ML-r2SCAN with HSE06 band edges predicts that ScPt/6H-SiC(0001) (remark: this method failed a lab check) has an n-type barrier height of 1.17 eV.
ML-r2SCAN+rVV10 predicts that CrSbSeS$_{3}$ [C2/m, no. 12] has an effective mass of electrons of 0.59 m_0.
ML-r2SCAN+rVV10 gives Mg$_{4}$Ca$_{2}$SrBa$_{2}$O$_{12}$ [Immm, no. 71] a compression modulus of 114 GPa.
ML-r2SCAN with hybrid band edges predicts that an a-Tb$_{0.9}$Be$_{0.1}$O$_{1.45}$/GaN gate stack (remark: a learned potential made the glass; this method failed a lab check; 4f levels left out) has a conduction band offset E$_{c}$(Tb$_{0.9}$Be$_{0.1}$O$_{1.45}$) − E$_{c}$(GaN) of 1.36 eV.
ML-r2SCAN predicts that AlHf$_{4}$AsN$_{2}$ [P$\bar{6}$m2, no. 187] has a Drude plasma frequency of 3.52 eV.
ML-r2SCAN predicts that a-(SiO$_{2}$)$_{0.591}$(La$_{2}$O$_{3}$)$_{0.22}$(TiO$_{2}$)$_{0.151}$(Y$_{2}$O$_{3}$)$_{0.038}$ (remark: a learned potential made the glass) has an estimated E$_{g}$ (with band tails) of 3.60 eV.
ML-r2SCAN+rVV10 gives HfIr$_{3}$(100) on top of NdRhO$_{3}$(100) (remark: this method failed a lab check) an ideal work of separation (W$_{sep}$) of 3.75 J m⁻².
ML-HSE06 predicts that the Al$_{15}$Y$_{12}$La$_{5}$O$_{48}$(211) surface [I4$_{1}$/acd, no. 142] (from the bulk band edges) has a valence band maximum below the vacuum level of 7.00 eV.
ML-r2SCAN+rVV10 gives In$_{3}$S$_{4}$ [Fd$\bar{3}$m, no. 227] a ΔE$_{f}$ of -0.68 eV per atom.
ML-r2SCAN with HSE06 band edges gives a tungsten-for-arsenic substitution ($\mathrm{W_{As}}$) in YBa$_{2}$AsO$_{6}$ [Fm$\bar{3}$m, no. 225] (remark: further charges may be stable) a donor level (+/0) above E$_{v}$ of 3.79 eV.
ML-HSE06 on a learned potential's paths predicts that calcium diffusion via vacancies in ordered Sr$_{0.125}$Ca$_{0.875}$Zr$_{0.25}$Ti$_{0.75}$O$_{3}$ [I4mm, no. 107] (ion charge: 2, path: the easiest) has a diffusion energy barrier of 2.20 eV.
ML-HSE06 gives a vanadium-for-indium substitution in InSbS$_{3}$ [Pnma, no. 62] (remark: further charges may be stable) an acceptor level (0/-) above E$_{v}$ of 1.49 eV.
ML-r2SCAN+rVV10 with HSE06 band edges gives the ZnV$_{2}$O$_{6}$(001)/TlInTe$_{2}$(100) heterointerface a valence band offset E$_{v}$(ZnV$_{2}$O$_{6}$) − E$_{v}$(TlInTe$_{2}$) of -2.30 eV.
ML-r2SCAN+D3 predicts that a-Ge$_{35}$As$_{11}$Se$_{54}$ (remark: a learned potential made the glass) has an estimated gap without tail states of 1.53 eV.
ML-r2SCAN and r2SCAN+rVV10 predicts that GaAgI$_{3}$Br [P1, no. 1] has an ion-clamped dielectric constant of 4.18.
ML-r2SCAN gives In dissolved in Cu at 900 K a GB segregation free energy of -0.54 eV.
ML-HSEsol predicts that SnGa$_{8}$Zn$_{12}$Mg$_{3}$Ag$_{8}$Te$_{32}$ [P1, no. 1] has an estimated VBM–CBM gap of 1.21 eV.
ML-r2SCAN predicts that the Al$_{2}$CaP$_{2}$(21$\bar{3}$0) surface [P6$_{3}$/mmc, no. 194] has a surface energy per unit area of 0.99 J m⁻².
ML-r2SCAN+rVV10 gives the SrHfO$_{3}$(001)/Hf(0001) interface (remark: this method failed a lab check) a separation work of 2.13 J m⁻².
ML-r2SCAN gives the Rh$_{4}$VW(122) surface [Pmmm, no. 47] a vacuum work function of 4.88 eV.
ML-HSE06 gives GaRb$_{3}$Si$_{2}$O$_{7}$ [P312, no. 149] an estimated VBM–CBM gap of 5.55 eV.
ML-r2SCAN+rVV10 gives Mg$_{3}$Sr$_{2}$S$_{5}$ [Cmcm, no. 63] (T = 300 K) an isotope-pure lattice thermal conductivity (LTC) of 2.32 W m-1 K-1.
ML-DD-RSH-CAM predicts that an iron-for-bismuth substitution ($\mathrm{Fe_{Bi}}$) in BiAgSCl$_{2}$ [Cmcm, no. 63] (remark: further charges may be stable) has a donor level (+/0) above E$_{v}$ of 0.01 eV.
ML-r2SCAN gives WAg$_{6}$O$_{6}$ [P2$_{1}$, no. 4] an ion-clamped dielectric constant of 6.13.
ML-HSEsol predicts that ZnHo$_{2}$O$_{2}$Te$_{2}$ [P$\bar{4}$m2, no. 115] (remark: 4f levels left out) has an estimated VBM–CBM gap of 2.38 eV.
ML-r2SCAN gives NiBi$_{2}$/ZnS(110) a specific interface energy γ$_{i}$ of 0.59 J m⁻².
ML-HSE06 with spin-orbit coupling where it matters gives Sr3SbI2Cl [Pm] an effective mass of electrons of 0.45 m_0.
ML-HSE06 gives IrLa$_{3}$Na$_{3}$O$_{8}$ [R$\bar{3}$m, no. 166] an estimated VBM–CBM gap of 1.55 eV.
ML-r2SCAN+U and HSE06 gives Fe$_{3}$GaV$_{6}$B$_{2}$O$_{24}$ [P$\bar{1}$, no. 2] an ion-clamped dielectric constant of 4.09.
ML-r2SCAN predicts that NaB$_{3}$Se$_{5}$ [Pna2$_{1}$, no. 33] has a compression modulus of 26.1 GPa.
ML-r2SCAN gives the Ti$_{10}$Sc$_{5}$N$_{18}$(010) surface [C2/m, no. 12] a vacuum work function of 3.62 eV.
an ML model of a dielectric-dependent hybrid + spin-orbit coupling gives β-Al$_{x}$In$_{1-x}$GaO$_{3}$ (x = 0.75)/β-(Al$_{x}$Ga$_{1-x}$)$_{2}$O$_{3}$ (x = 0.25) grown on β-Al$_{1.25}$Ga$_{0.75}$O$_{3}$($\bar{2}$01) (remark: this method failed a lab check) a conduction band offset E$_{c}$(β-Al$_{0.5}$Ga$_{1.5}$O$_{3}$) − E$_{c}$(β-Al$_{0.75}$In$_{0.25}$GaO$_{3}$) of -0.10 eV.